Estimates for ideal, clean interfaces

We ran estimated r²SCAN+rVV10 on P6/mmm TaB2(10-11) on P212121 BaGeO3(001) (remark: this method failed a lab check: work of separation) and found that its W_sep is 0.8 J m⁻². When a film of cubic ScPtSb(100) on tetragonal AgLaOS(001) is calculated with estimated r²SCAN+rVV10, the W_sep is 1.51 J m⁻². When a film of L12 Ni3Si(111) on cubic ScPd3(111) is calculated with estimated r²SCAN+rVV10, the W_sep is 3.61 J m⁻². When I4/mmm HfH2(101) on P42/mnm TiO2(110) is calculated with estimated r²SCAN+rVV10 (remark: this method failed a lab check: work of separation), the W_sep is 1.69 J m⁻². When Fm-3m YH2(110) on F-43m CdSe(100) is calculated with estimated r²SCAN+rVV10 (remark: this method failed a lab check: work of separation), the W_sep is 1.36 J m⁻². When a film of hexagonal ZnO(11-20) on rhombohedral BiFeO3(11-20) is calculated with estimated r²SCAN+rVV10, the W_sep is 1.56 J m⁻². When a film of hexagonal Cr2AlC(10-10) on bcc Li(110) is calculated with estimated r²SCAN+rVV10, the W_sep is 1.98 J m⁻². We ran estimated r²SCAN+rVV10 on a film of fcc Co(110) on orthorhombic PtGe2(101) and found that its W_sep is 3 J m⁻².